Crystal & Symmetry & Case & Method & Result \\
\hline
YCo2V & Cmcm, no. 63 & - & ML-r2SCAN meta-GGA & plasmonic figure of merit −ε′/ε″ at 633 nm 0.01 \\
MgGa4Sb4Se & R3m & at 300 K & ML-r2SCAN+rVV10 & thermal-conductivity-weighted median phonon group velocity 2.05 km s⁻¹ \\
HfPtGa & P-6m2, no. 187 & - & ML-r2SCAN meta-GGA & reflectivity at the dip 41.3 % \\
Zn6Co17Si3Ge6 & P2/m & - & ML-r2SCAN meta-GGA & longitudinal elastic wave velocity (vl) 5.87 km s⁻¹ \\
Ta5W2Zn6 & R-3m & - & ML-r2SCAN meta-GGA & second-order elastic constant C13 115 GPa \\
Pt6La5Ga & Cmmm & - & ML-r2SCAN meta-GGA & lowest bulk plasmon energy 11.5 eV \\
Na4Sn & C2/m, no. 12 & - & ML-r2SCAN meta-GGA & binding energy per atom relative to free atoms (SOC included) 1.68 eV per atom \\
Ag2MgSn & P63/mmc, no. 194 & - & ML-r2SCAN meta-GGA & F_vib including zero-point energy at 1000 K -496 meV atom⁻¹ \\
Sc3AuPt2Sn3 & R3m, no. 160 & - & ML-r2SCAN meta-GGA & maximum plasma frequency 3.00 eV \\
orthorhombic Sr3GeO(100) on a trigonal SiO2(10-11) substrate, coincidence cell 2 & - & - & ML-r2SCAN+rVV10 with HSE06 band edges & CBO (Sr3GeO relative to SiO2) -1.09 eV \\
Mg2HfAl5 & I4/mmm & - & ML-r2SCAN+rVV10 & avg. Im ε_inter for λ from 800 to 2500 nm 44.3 \\
CdAl4Sb4Se & R3m, no. 160 & - & ML-r2SCAN and r2SCAN+rVV10 & αel 49.0 Å³ per formula unit \\